Estimated by a model fitted to DFT

Q: What does estimated HSE06 give for a complex of Al replacing a Ga atom and Ga on the As site in zinc-blende GaAs (remark: shallow levels aren't counted)?
A: The +1/0 level, VBM-referenced is 0.15 eV.

Q: What does ML-HSE06 give for the C_i-Cu_i pair in β-Ga2O3 (remark: shallow levels aren't counted)?
A: The +3/+2 level, VBM-referenced is 2.02 eV.

Q: What does estimated HSE06 give for niobium in place of one hafnium atom paired with a Fe_i interstitial in monoclinic HfO2?
A: The fixed-charge binding energy (q = +4) is -0.56 eV.

Task: estimate the ML-predicted HSE06 result for Al replacing a Si atom paired with a Mn atom at an interstitial site in 3C-SiC (F-43m).
Answer: pair binding energy (Al_Si(-1) + Mn_i(+2) → Al_Si–Mn_i(+1)) 1.48 eV

Q: What does ML-r2SCAN meta-GGA give for vanadium migration by the interstitial mechanism in SnO2 (P42/mnm) (rutile, charge +5)?
A: The migration barrier is 0.74 eV.

Q: What does estimated HSE06 give for aluminum at a silicon site next to zirconium in place of one silicon atom in β-Si3N4 (remark: shallow levels aren't counted)?
A: The -2/-3 charge-state transition energy above the VBM is 5.49 eV.

Task: estimate the surrogate r2SCAN result for the interstitial W atom in the +6 charge state in Al2O3 (C2/m) (θ-phase).
Answer: hopping barrier for long-range diffusion 2.5 eV

Q: What does ML-predicted HSE06 give for substitutional O on the C sublattice next to an extra, interstitial Mn atom in diamond?
A: The binding energy of the pair in charge state +2 is 2.37 eV.

Task: estimate the ML-estimated HSE06 result for the Ni_Al-Co_i complex in rhombohedral LaAlO3 (R-3c) (remark: shallow levels aren't counted).
Answer: transition level for +4/+3 relative to the VBM 0.41 eV

Q: What does ML-predicted HSE06 give for the Ba_Zr-K_i pair in monoclinic ZrO2 (P21/c) (remark: shallow levels aren't counted)?
A: The position of the +1/-1 level above the VBM is 1.45 eV.

Q: What does surrogate HSE06 give for substitutional Y on the Ti sublattice diffusing with a Ti vacancy in the -5 charge state in TiO2 (P42/mnm) (rutile)?
A: The migration barrier is 1.96 eV.

Q: What does ML-HSE06 give for a Mn atom at an interstitial site beside a Be_Hf substitution in HfZrO4 (Pc) (an ordered alloy)?
A: The binding energy (positive if they attract) (between neutral defects) is 6.28 eV.

Task: estimate the surrogate HSE06 result for the P-on-Si substitution as a nearest neighbour of Re on the Si sublattice in alpha-quartz SiO2 (P3221) (remark: shallow levels aren't counted).
Answer: +1/0 thermodynamic level (from VBM) 4.9 eV

Task: estimate the surrogate HSE06 result for the nearest-neighbour pair of a single Ga atom replacing Si and one Y atom in place of a host Si atom in HfSiO4 (I41/amd).
Answer: binding energy, neutral complex from neutral partners 0.53 eV

Q: What does ML-estimated HSE06 give for Mg on Ga's site next to a vacancy of N in wurtzite GaN (remark: shallow levels aren't counted)?
A: The +2/0 charge-state transition energy above the VBM is 0.77 eV.

Task: estimate the surrogate HSE06 result for a complex of one Sc atom in place of a host Al atom and a single P atom replacing Al at nearest-neighbour separation in wurtzite AlN (P63mc).
Answer: energy gain upon P_Al(-2) + Sc_Al(0) → P_Al–Sc_Al(-2) 0.64 eV